Learned estimates of DFT results for real and hypothetical materials (not simulated directly):

1. CsPdH₄ (C2/m): ML-DFT-r2SCAN longitudinal sound speed 2.6 km/s